Estimates from a network trained on simulations for possibly hypothetical materials (not first-principles results)

Nitrogen substituting for oxygen in Al2SiO5 (No. 62) (growth conditions most conducive to defect formation) was studied in ML-r2SCAN with HSE06 band edges (remark: further charges may be stable), where its formation energy for EF in the middle of the band gap equals 1.9 eV.
Within ML-r2SCAN with HSE06 band edges, a magnesium vacancy in MgCa2Na4Si2N6 (No. 12) (growth conditions most conducive to defect formation) (remark: further charges may be stable) is found to have a formation energy for EF in the middle of the band gap of 2.4 eV.
Chromium substituting for aluminum in Rh2O3(II)-type Al2O3 was studied in an ML model of the study of a defect (r2SCAN, against HSE06's band edges) (remark: further charges may be stable), where its defect formation energy (DFE) with EF at the center of the band gap, under defect-favoring growth conditions equals 0.7 eV.
Within ML-r2SCAN+rVV10 with HSE06 band edges, an antimony-on-francium antisite in FrSbS3 (No. 4) (growth conditions most conducive to defect formation) (remark: further charges may be stable) is found to have a formation energy for EF in the middle of the band gap of 1.0 eV.
Arsenic substituting for tellurium in Cd3Te2Se (No. 9) (growth conditions most conducive to defect formation) was studied in ML-r2SCAN+rVV10 with HSE06 band edges (remark: further charges may be stable), where its formation energy for EF in the middle of the band gap equals 0.6 eV.
Within an ML model of the study of a defect (r2SCAN, against HSE06's band edges), interstitial hydrogen in Sr3B2O6 (No. 167) (remark: further charges may be stable) is found to have a defect formation energy (DFE) with EF at the center of the band gap, under defect-favoring growth conditions of 1.7 eV.
An arsenic self-interstitial in Ca3Ra4SiAsI7 (No. 12) (growth conditions most conducive to defect formation) was studied in ML-r2SCAN+rVV10 with HSE06 band edges (remark: further charges may be stable), where its formation energy for EF in the middle of the band gap equals 1.6 eV.
Carbon substituting for phosphorus in ZnSiP2 (No. 122) (growth conditions most conducive to defect formation) was studied in ML-r2SCAN with HSE06 band edges (remark: further charges may be stable), where its formation energy for EF in the middle of the band gap equals 1.5 eV.
Within ML-r2SCAN with HSE06 band edges, chlorine substituting for oxygen in ScBiSr2O6 (No. 14) (growth conditions most conducive to defect formation) (remark: further charges may be stable) is found to have a formation energy for EF in the middle of the band gap of 2.0 eV.
Copper substituting for magnesium in ZnMg2O3 (No. 36) (growth conditions most conducive to defect formation) was studied in ML-r2SCAN with HSE06 band edges (remark: further charges may be stable), where its formation energy for EF in the middle of the band gap equals 0.7 eV.
Chromium substituting for selenium in ZnLi2SeS (No. 156) (growth conditions most conducive to defect formation) was studied in ML-r2SCAN with HSE06 band edges (remark: further charges may be stable), where its formation energy for EF in the middle of the band gap equals 2.2 eV.
Nb on Ti's site in MgTiO3 (P4mm) (in the growth that favours it most) was studied in ML-r2SCAN with HSE06 band edges (remark: further charges may be stable), where its formation energy for EF in the middle of the band gap equals -0.5 eV.
Interstitial hydrogen in Al2GaSb3 (No. 44) was studied in an ML model of the study of a defect (r2SCAN+rVV10, against HSE06's band edges) (remark: further charges may be stable), where its defect formation energy (DFE) with EF at the center of the band gap, under defect-favoring growth conditions equals 1.7 eV.
Within ML-r2SCAN with HSE06 band edges, lithium substituting for magnesium in zinc-blende MgS (growth conditions most conducive to defect formation) (remark: further charges may be stable) is found to have a formation energy for EF in the middle of the band gap of 0.3 eV.
Interstitial H in Zn2SiO4 (I-42d) was studied in an ML model of the study of a defect (r2SCAN, against HSE06's band edges) (remark: further charges may be stable), where its defect formation energy (DFE) with EF at the center of the band gap, under defect-favoring growth conditions equals 0.5 eV.
Interstitial silver in Al7InAs8 (No. 216) (growth conditions most conducive to defect formation) was studied in ML-r2SCAN with HSE06 band edges (remark: further charges may be stable), where its formation energy for EF in the middle of the band gap equals 1.8 eV.
Within an ML model of the study of a defect (r2SCAN, against HSE06's band edges, with one trapped carrier's self-interaction removed), aluminum substituting for zinc in Zn4CdSe4S (No. 44) (remark: further charges may be stable) is found to have a defect formation energy (DFE) with EF at the center of the band gap, under defect-favoring growth conditions of -0.3 eV.
Within an ML model of the study of a defect (r2SCAN, against HSE06's band edges), interstitial H in AgCu2AsS4 (I-42m) (remark: further charges may be stable) is found to have a defect formation energy (DFE) with EF at the center of the band gap, under defect-favoring growth conditions of 1.5 eV.
Cr on Zn's site in MgZnSe2 (Cm) (in the growth that favours it most) was studied in ML-r2SCAN+rVV10 with HSE06 band edges (remark: further charges may be stable), where its formation energy for EF in the middle of the band gap equals 0.9 eV.
Within ML-r2SCAN with HSE06 band edges, carbon substituting for selenium in Sc2Ag2Se3S (No. 5) (growth conditions most conducive to defect formation) (remark: further charges may be stable) is found to have a formation energy for EF in the middle of the band gap of 4.3 eV.
K on Ba's site in Ba(BF4)2 (C2/m) (in the growth that favours it most) was studied in ML-r2SCAN with HSE06 band edges (remark: further charges may be stable), where its formation energy for EF in the middle of the band gap equals -1.7 eV.
Interstitial Al in ZrNBr (R-3m) (in the growth that favours it most) was studied in ML-r2SCAN+rVV10 with HSE06 band edges (remark: further charges may be stable), where its formation energy for EF in the middle of the band gap equals 0.7 eV.
Interstitial hydrogen in Cu2Ba2S3 (No. 12) was studied in an ML model of the study of a defect (r2SCAN+rVV10, against HSE06's band edges) (remark: further charges may be stable), where its defect formation energy (DFE) with EF at the center of the band gap, under defect-favoring growth conditions equals 1.3 eV.
A tin vacancy in Sn2Zn2AsP3 (No. 5) (growth conditions most conducive to defect formation) was studied in ML-r2SCAN with HSE06 band edges (remark: further charges may be stable), where its formation energy for EF in the middle of the band gap equals 1.8 eV.